{"formula": "Hf6AlAs3P2", "sg": "C2/m", "xc": "ML-r2SCAN meta-GGA", "states at the Fermi level [per eV per atom]": 0.327}
{"formula": "YCuGa", "sg": "P63/mmc", "xc": "ML-r2SCAN meta-GGA", "states at the Fermi level [per eV per atom]": 0.525}
{"formula": "Ba6CoAgSn", "sg": "P312", "xc": "ML-r2SCAN meta-GGA", "states at the Fermi level [per eV per atom]": 0.513}
{"formula": "yttrium silver antimonide YAg3Sb2", "sg": "C2/m", "xc": "ML-r2SCAN+rVV10", "states at the Fermi level [per eV per atom]": 0.133}
{"formula": "strontium indium germanide Sr3In4Ge", "sg": "Cmcm", "xc": "ML-r2SCAN meta-GGA", "states at the Fermi level [per eV per atom]": 0.263}
{"formula": "Y-Rh-Au compound Y5Rh4Au", "sg": "P4/mmm", "xc": "ML-r2SCAN meta-GGA", "states at the Fermi level [per eV per atom]": 0.458}
{"formula": "magnesium ruthenium silicide MgRuSi4", "sg": "I4/mcm", "xc": "ML-r2SCAN meta-GGA", "states at the Fermi level [per eV per atom]": 0.136}
{"formula": "Ti-Ga-Au compound TiGaAu4", "sg": "C2/m", "xc": "ML-r2SCAN meta-GGA", "states at the Fermi level [per eV per atom]": 0.323}